Estimates, from a fitted model

Columns: ML-estimated formation enthalpy [eV per atom]; ML-estimated melting point [K]
Na$_2$PO$_3$F, -2.7 1200
BiO (Fm-3m), -1.0 1100
Ga$_2$Nb$_9$Sr$_{12}$N$_{25}$, -1.2 1800
Mg$_2$Na, 0.00 680
MgY$_2$H$_8$, -0.52 1200
TaCu$_2$HO$_5$, -1.7 1400
MoB2CdO7, -2.2 1100
Ti$_6$CeK$_8$O$_{18}$, -2.9 1400
BaH$_4$WO$_6$, -1.9 810
V0.978Ti0.15S2, -1.1 1400
AgSe$_2$, -0.08 800
Al4Cu2Si3H2O15, -2.7 1500
trirubidium phosphide, -0.34 870
Pt$_{0.72}$Os$_{0.28}$, 0.07 2000
H$_3$MoN$_3$, -0.14 580
cubic MoCo$_2$Ga (Fm-3m), -0.19 1600
Cs2Hg4SbBr15, -0.9 610
Sr2Ir2O7, -1.8 1700
Cr$_3$As, -0.25 1600
W$_2$Li$_2$S$_7$, -0.76 870
PbNaF$_4$, -2.5 870
cerium(IV) germanate, -2.8 1800
Sc2N, -1.5 2300
Cu$_{0.9}$Fe$_{0.1}$O, -0.9 1300
TbS$_3$, -1.6 1400
NdC18Cl21, -0.30 530
Pt$_3$Co$_2$, -0.10 1700
SiGa$_2$, 0.00 580
InCl$_3$O$_9$, -0.34 470
In$_7$Se$_{10}$, -0.61 1100
bismuth selenide chloride, -0.67 800
B$_2$SnO$_5$, -2.4 1500